{"compound": "Ni₂Se(111) slab", "space_group": "Pnma", "method": "an ML model of the study of adsorption in HSE06+D4 (starting from r²SCAN's structures)", "ΔE_ads of C (HSE06-D4) [eV]": 2.80}
{"compound": "Ba₃AlSb₃(100) slab", "space_group": "Pnma", "method": "an ML model of the study of adsorption in HSE06+D4 (starting from r²SCAN+rVV10's structures)", "ΔE_ads of O (HSE06-D4) [eV]": -0.26}
{"compound": "GdIn", "space_group": "P4/mmm", "system": "(110) surface", "method": "ML-RPBE", "Ead of H using RPBE [eV]": -0.27}
{"compound": "Cu₂FeGeS₄(110) slab", "space_group": "I4̄2m", "method": "ML-RPBE", "Ead of H using RPBE [eV]": -0.02}
{"compound": "Co4InAl", "space_group": "Pmn21", "system": "(120) surface", "method": "ML-RPBE", "RPBE-calculated adsorption energy E_ads for OH [eV]": -0.33}
{"compound": "Mg₃Sc₈Co₃Sn₃Pd₃(001) slab", "space_group": "C2/m", "method": "ML-RPBE", "Ead of H using RPBE [eV]": -0.40}
{"compound": "ScMg₇(110) slab", "space_group": "I4/mmm", "method": "an ML model of the study of adsorption in HSE06 (starting from r²SCAN's structures)", "HSE06 ΔE_ads(H) [eV]": -0.50}
{"compound": "Rb₂NiO₂(110) slab", "space_group": "I4/mmm", "method": "ML-RPBE", "Ead of H using RPBE [eV]": -0.28}
{"compound": "SrTh₇Al₁₇Ge₁₆(110) slab", "space_group": "P1̄", "method": "ML-RPBE", "Ead of Cl using RPBE [eV]": -1.80}
{"compound": "Sc2Se3", "space_group": "C2/m", "system": "(010) surface", "method": "ML-RPBE", "Ead of S using RPBE [eV]": 0.03}
{"compound": "Hf₂₈Ta₆W₆N₃₇(112̄2) slab", "space_group": "P6̄m2", "method": "ML-RPBE", "Ead of H using RPBE [eV]": -0.90}
{"compound": "Sc₃Mg₆TcAu₈Sn₉(100) slab", "space_group": "Imm2", "method": "ML-RPBE", "Ead of S using RPBE [eV]": -1.39}
{"compound": "Hf₂Ta₅W₆(101̄4) slab", "space_group": "R3̄m", "method": "ML-RPBE", "Ead of H using RPBE [eV]": -0.85}
{"compound": "Nb₃CuGa₄(110) slab", "space_group": "Im3̄m", "method": "an ML model of the study of adsorption in HSE06+D4 (starting from r²SCAN's structures)", "adsorption energy E_ads of CH₃ calculated using HSE06 with the D4 dispersion correction [eV]": 0.30}
{"compound": "MgAu2Zn3", "space_group": "Immm", "system": "(150) surface", "method": "ML-r²SCAN", "DFT-r2SCAN H₂O adsorption energy [eV]": -0.70}
{"compound": "Pd₅AuS(110) slab", "space_group": "P4/mmm", "method": "ML-r²SCAN", "r²SCAN ΔE_ads(O) [eV]": 1.27}
{"compound": "Fe₅Ge₂₄(100) slab", "space_group": "Fddd", "method": "ML-r²SCAN", "DFT-r2SCAN CO adsorption energy [eV]": -1.21}
{"compound": "MgNiP₂(100) slab", "space_group": "P2₁/m", "method": "an ML model of the study of adsorption in HSE06+D4 (starting from r²SCAN's structures)", "adsorption energy E_ads of OH calculated using HSE06 with the D4 dispersion correction [eV]": -0.87}
{"compound": "EuInO₂(101̄0) slab", "space_group": "P6₃/mmc", "method": "an ML model of the study of adsorption in HSE06 (starting from r²SCAN's structures)", "HSE06 ΔE_ads(H) [eV]": -0.40}
{"compound": "GaCoIr", "space_group": "Amm2", "system": "(001) surface", "method": "ML-r²SCAN", "DFT-r2SCAN CH₃ adsorption energy [eV]": 0.45}
{"compound": "ordered In₀.₇₅Ga₀.₂₅Sb(102) slab", "space_group": "I4̄2m", "method": "ML-RPBE", "Ead of C using RPBE [eV]": 4.52}
{"compound": "ScMn₄In₈(213) slab", "space_group": "I4/mmm", "method": "an ML model of the study of adsorption in HSE06+D4 (starting from r²SCAN's structures)", "ΔE_ads of H (HSE06-D4) [eV]": -0.32}
{"compound": "barium magnesium carbonate(011̄2) slab", "space_group": "R3̄c", "method": "an ML model of the study of adsorption in HSE06 (starting from r²SCAN's structures)", "HSE06 ΔE_ads(H) [eV]": 1.55}
{"compound": "Mo3Se4", "space_group": "R-3", "system": "(10-11) surface", "method": "an ML model of the study of adsorption in HSE06+D4 (starting from r²SCAN's structures)", "ΔE_ads of S (HSE06-D4) [eV]": 0.02}
{"compound": "Re₇MnO₁₆(001) slab", "space_group": "Pmma", "method": "ML-r²SCAN", "r²SCAN ΔE_ads(S) [eV]": -0.93}
{"compound": "Zr₃Ir₇Si₄(102̄) slab", "space_group": "C2/m", "method": "ML-RPBE", "Ead of H using RPBE [eV]": -0.69}
{"compound": "BaZrSc₂BeSe₇(101̄) slab", "space_group": "C2/c", "method": "ML-r²SCAN", "r²SCAN ΔE_ads(F) [eV]": -0.38}
{"compound": "Na2Au3Bi5", "space_group": "Ibam", "system": "(001) surface", "method": "an ML model of the study of adsorption in HSE06+D4 (starting from r²SCAN's structures)", "adsorption energy E_ads of NH₃ calculated using HSE06 with the D4 dispersion correction [eV]": -0.57}
{"compound": "DyNiIn(202̄1) slab", "space_group": "P6̄2m", "method": "ML-BEEF-vdW, on RPBE's structures", "BEEF-vdW adsorption energy of OH [eV]": -1.69}
{"compound": "CaZn2Al", "space_group": "Pmma", "system": "(001) surface", "method": "ML-RPBE", "RPBE-calculated adsorption energy E_ads for CO [eV]": -0.64}
{"compound": "Sc₂NiAs(100) slab", "space_group": "Amm2", "method": "an ML model of the study of adsorption in HSE06 (starting from r²SCAN's structures)", "HSE06 ΔE_ads(O) [eV]": -2.50}
{"compound": "La₂Cu₃(010) slab", "space_group": "Cmcm", "method": "an ML model of the study of adsorption in HSE06+D4 (starting from r²SCAN's structures)", "adsorption energy E_ads of CO calculated using HSE06 with the D4 dispersion correction [eV]": -1.93}